# Values estimated by a neural network for real and hypothetical materials

compound & symmetry & theory & SOC-induced conduction-band spin splitting [meV] \\
\hline
NaZn$_{3}$AlS$_{5}$ & P2$_{1}$2$_{1}$2$_{1}$, orthorhombic & ML-r2SCAN+SOC & 0.0 \\